Machine-learning estimates for possibly hypothetical materials:

[ML-r2SCAN meta-GGA] monoclinic Be9Mg3Si4H2N2 in Pc, No. 7: electron DOS mass mde = 0.80 m0